Estimated by a model fitted to DFT

cubic NiO(100) grown on orthorhombic Sr3Sn2O7(100) by ML-predicted r²SCAN+rVV10 → work of separation 1.11 J/m²